Estimated by a model fitted to DFT

| Formula | Method | Remark | W_sep [J/m2] |
|---|---|---|---|
| R-3m PdCoO2(01-12) on Pnma NiGe(101) | surrogate r2SCAN+rVV10 | - | 2.3 |
| rhombohedral Zr₃O(10-11) with a cubic CoGa(110) overlayer | surrogate r2SCAN+rVV10 | - | 3.1 |
| monoclinic ZrSe₃(001) with a cubic HfRu(100) overlayer | surrogate r2SCAN+rVV10 | this method failed a lab check: work of separation | 3.3 |
| tetragonal Co₂B(110) with a hexagonal Ta₄AlC₃(0001) overlayer | surrogate r2SCAN+rVV10 | - | 5.3 |
| P42/mnm CoGa3(001) on Pnnm In4Te3(010) | surrogate r2SCAN+rVV10 | this method failed a lab check: work of separation | 1 |
| tetragonal ZnF₂(110) with an orthorhombic TlI(001) overlayer | surrogate r2SCAN+rVV10 | - | 0.4 |
| Y-terminated aluminium diboride-type YB₂(0001)–Rh(001) interface | surrogate r2SCAN+rVV10 | this method has passed no lab check, and failed one on pairs that react | 4.7 |
| rhombohedral AgScO₂(11-20) with a cubic LaMg₂(111) overlayer | surrogate r2SCAN+rVV10 | this method failed a lab check: work of separation | 2.4 |
| Pmmn CuTe(001) on I4/mcm Co2B(110) | surrogate r2SCAN+rVV10 | - | 1.9 |
| P63/mmc La(0001) on Fm-3m Co(100) | surrogate r2SCAN+rVV10 | - | 3.4 |
| orthorhombic KO(110) with a cubic BaO(100) overlayer | surrogate r2SCAN+rVV10 | - | 0.4 |
| hexagonal SrPd₅(0001) with an α-Ti₃AlC₂(0001) overlayer | surrogate r2SCAN+rVV10 | - | 5.3 |
| rock-salt LiH(100) with a marcasite-type NiSb₂(101) overlayer | surrogate r2SCAN+rVV10 | this method failed a lab check: work of separation | 0.4 |
| trigonal SiTe₂(10-10) with a cubic Yb(111) overlayer | surrogate r2SCAN+rVV10 | - | 2.2 |
| cubic BeSe(110) with a trigonal Hf₂N₂S(01-11) overlayer | surrogate r2SCAN+rVV10 | - | 0.9 |
| Pnma IrGe(011) on Pnma Ni2Si(101) | surrogate r2SCAN+rVV10 | - | 3.1 |